Estimated by a model fitted to DFT

surrogate r2SCAN+rVV10 run on Im-3m Ta(111) on P-3m1 Ge2As2Te5(0001) (remark: this method failed a lab check: work of separation) finished: interface separation energy = 3.2 J/m^2